Estimated by a model fitted to DFT

Compound & Functional & Remark & Interfacial work of separation [J m⁻²] \\
\hline
Ir(111)/KErTe2(10-14) & estimated r2SCAN+rVV10 & this method failed a lab check: work of separation & 1.62 \\
SrNiF6(11-20)/SrGa2Te4(110) & estimated r2SCAN+rVV10 & - & 1.07 \\